Estimated by a model fitted to DFT

P4/mmm MnPt(001) on Fd-3m ZnRh2O4(110) was studied in ML-predicted r²SCAN+rVV10 (remark: this method failed a lab check: work of separation), where its work of separation equals 4 J/m².

Within ML-predicted r²SCAN+rVV10, orthorhombic ScSi(001) on a rhombohedral YOF(0001) substrate (remark: this method failed a lab check: work of separation) is found to have a work of separation of 0.68 J/m².

Pnma Co2Si(101) on I4/mcm Ta2B(101) was studied in ML-predicted r²SCAN+rVV10, where its work of separation equals 5.36 J/m².

tetragonal ZrS(001) on a cubic Co3O4(100) substrate was studied in ML-predicted r²SCAN+rVV10 (remark: this method failed a lab check: work of separation), where its work of separation equals 2.64 J/m².

Within ML-predicted r²SCAN+rVV10, P63/mmc Mg(0001) on R-3m BaTiF6(11-20) (remark: this method failed a lab check: work of separation) is found to have a work of separation of 0.48 J/m².

cubic LuMg(110) on a cubic LiCl(100) substrate was studied in ML-predicted r²SCAN+rVV10 (remark: this method failed a lab check: work of separation), where its work of separation equals 0.48 J/m².

I4/mcm V5Si3(100) on R-3c TeO3(10-11) was studied in ML-predicted r²SCAN+rVV10 (remark: this method failed a lab check: work of separation), where its work of separation equals 7 J/m².

Within ML-predicted r²SCAN+rVV10, tetragonal MnIr(112) on a β-Co(100) substrate is found to have a work of separation of 4.29 J/m².

cubic HfRu(100) on a cubic NaBr(100) substrate was studied in ML-predicted r²SCAN+rVV10 (remark: this method failed a lab check: work of separation), where its work of separation equals 0.77 J/m².

Within ML-predicted r²SCAN+rVV10, Pm-3m HoMg(100) on Cmc21 WP2(010) is found to have a work of separation of 3.53 J/m².

Within ML-predicted r²SCAN+rVV10, tetragonal Ti5Se4(100) on a rhombohedral Sb2TeSe2(0001) substrate (remark: this method failed a lab check: work of separation) is found to have a work of separation of 0.33 J/m².

Pnnm PtO2(010) on I4/mmm Cs2HgO2(001) was studied in ML-predicted r²SCAN+rVV10, where its work of separation equals 0.64 J/m².

Within ML-predicted r²SCAN+rVV10, Ga2O3(100) (β-gallia structure) with a TiN(001) overlayer (remark: this method failed a lab check: a work of adhesion's change between two substrates) is found to have a work of separation of 0.79 J/m².

I4/mcm Hf2Si(001) on Pa-3 MgSe2(100) was studied in ML-predicted r²SCAN+rVV10 (remark: this method failed a lab check: work of separation), where its work of separation equals 3.55 J/m².

monoclinic ZrS3(001) on a trigonal BaSb2O6(10-11) substrate was studied in ML-predicted r²SCAN+rVV10, where its work of separation equals 0.29 J/m².

Within ML-predicted r²SCAN+rVV10, face-centered cubic Pb(100) on a tetragonal AlInAs2(100) [zincblende (110)] substrate (remark: this method failed a lab check: work of separation) is found to have a work of separation of 0.7 J/m².

Within ML-predicted r²SCAN+rVV10, orthorhombic LaYO3(100) on a cubic Ag2O(110) substrate is found to have a work of separation of 1.36 J/m².

tetragonal SrHCl(001) on a cubic CdS(100) substrate was studied in ML-predicted r²SCAN+rVV10, where its work of separation equals 0.59 J/m².

Within ML-predicted r²SCAN+rVV10, hexagonal close-packed Lu(10-11) on a tetragonal MoB(001) substrate is found to have a work of separation of 3.87 J/m².

Within ML-predicted r²SCAN+rVV10, cubic SrSe(100) on an orthorhombic MgB4(101) substrate is found to have a work of separation of 1.08 J/m².

Within ML-predicted r²SCAN+rVV10, cubic TiPtGe(100) on a tetragonal TlInSe2(211) substrate is found to have a work of separation of 1.3 J/m².

Within ML-predicted r²SCAN+rVV10, hexagonal LaGa2(10-12) on a cubic GeTe(110) substrate (remark: this method failed a lab check: work of separation) is found to have a work of separation of 1.57 J/m².

Within ML-predicted r²SCAN+rVV10, orthorhombic Ag3Sn(001) on a trigonal AgScSe2(10-12) substrate (remark: this method failed a lab check: work of separation) is found to have a work of separation of 0.8 J/m².

Within ML-predicted r²SCAN+rVV10, tetragonal Pt2Si(101) on an orthorhombic ZrPtGe(001) substrate is found to have a work of separation of 3.61 J/m².